Please note that all values here are machine-learned estimates of the indicated method's results, not actual calculations or measurements. Some random noise has been added.

With estimated r2SCAN, the dopant segregation energy (positive if the dopant prefers the semiconductor interior to every interface site) for an interface between Y5Ge3 and Si(111) containing Nb at an interstitial site (remark: an idealized interface) is about -1.49 eV.
Q: What is the estimated r2SCAN minimum segregation energy (interface minus semiconductor interior, at the most favourable site) for an extra Co atom between lattice sites at the junction of amorphous TiO2 and Si(001) (remark: an idealized interface; a learned potential made the glass)? A: -1.0 eV.
Within the estimated r2SCAN approximation, the segregation energy (minimum dopant energy over interface sites minus its energy within the semiconductor) for interstitial Cr where Lu (hcp) meets Si(111) (remark: an idealized interface) takes the value about -2.9 eV.
If you need the segregation energy per dopant atom for substitutional Se where NbSi2 (CrSi2 type) meets SiGe(001) (remark: an idealized interface), estimated r2SCAN gives -1.88 eV.
What does estimated r2SCAN give for the interface segregation energy of the Se_Si substitutional defect at the boundary between Si(001) and a film of amorphous Zr0.7La0.3O1.85 (remark: an idealized interface; a learned potential made the glass)? -0.8 eV.
The estimated r2SCAN data give the interfacial segregation energy for Sb occupying one Ge site at the interface of Ge(001) with an overlayer of Cr (bcc) (remark: an idealized interface) as -1.2 eV.
